* PrNb12 in Fm-3m, (211) surface: ML-r2SCAN meta-GGA specific surface energy 2.1 J m-2
* NpSc2O6 in P321, No. 150, (0001) surface plane: ML-r2SCAN meta-GGA specific surface energy 1.0 J m-2
* Cd8Ag4Rb in I4/mmm, No. 139, (110) surface plane: ML-r2SCAN meta-GGA specific surface energy 0.6 J m-2
* LaAlGe2 in P-3m1, (01-11) surface: ML-r2SCAN meta-GGA specific surface energy 0.6 J m-2
* PoTlO4 in P2/c, No. 13, (110) surface plane: ML-r²SCAN+rVV10 specific surface energy 0.7 J m-2
* AlSn in P213, (110) surface: ML-r2SCAN meta-GGA specific surface energy 0.5 J m-2
* Pd2RhSc3 in P4/mmm, No. 123, (101) surface plane: ML-r2SCAN meta-GGA specific surface energy 1.6 J m-2
* Ga4CO4 in Cmc21, No. 36, (010) surface plane: ML-r2SCAN meta-GGA specific surface energy 1.2 J m-2
* RhGdSi3 in I4mm, No. 107, (112) surface plane: ML-r2SCAN meta-GGA specific surface energy 1.3 J m-2
* Ir3Al in Imm2, (100) surface: ML-r2SCAN meta-GGA specific surface energy 2.4 J m-2
* ZnSc3 in Pm-3n, No. 223, (221) surface plane: ML-r2SCAN meta-GGA specific surface energy 1.4 J m-2
* Zr6Si in I4/mmm, (103) surface: ML-DFT (PBEsol) specific surface energy 1.9 J m-2
* Ag2Sb2Te4O15 in I-4c2, No. 120, (310) surface plane: ML-r2SCAN meta-GGA specific surface energy 0.7 J m-2
* CrAu2Cs2 in Immm, No. 71, (011) surface plane: ML-r²SCAN+rVV10 specific surface energy 0.3 J m-2
* SrAg2Se2 in I4/mmm, (310) surface: ML-r2SCAN meta-GGA specific surface energy 0.4 J m-2
* SnTh4Y2Se12 in C2/m, No. 12, (110) surface plane: ML-r²SCAN+rVV10 specific surface energy 0.5 J m-2
* Th7Ti in P1, No. 1, (10-1) surface plane: ML-DFT (PBEsol) specific surface energy 1.3 J m-2
* Ti4Sb7Se17 in P3, No. 143, (02-21) surface plane: ML-r2SCAN meta-GGA specific surface energy 0.2 J m-2
* iron trifluoride in C2/c, No. 15, (100) surface plane: ML-r²SCAN+U specific surface energy 0.6 J m-2
* In2GeTe in I-42d, No. 122, (211) surface plane: ML-r2SCAN meta-GGA specific surface energy 0.5 J m-2
* ordered Nb3Ga0.25In0.75 in Fm-3, No. 202, (100) surface plane: ML-r2SCAN meta-GGA specific surface energy 2.1 J m-2
* KSb3S5 in P21/c, No. 14, (110) surface plane: ML-r2SCAN meta-GGA specific surface energy 0.2 J m-2
* Mo2Sb3P2 in Imm2, No. 44, (312) surface plane: ML-r2SCAN meta-GGA specific surface energy 0.9 J m-2
* Hg4Ge3SnS8 in R3, (01-15) surface: ML-r²SCAN+rVV10 specific surface energy 0.4 J m-2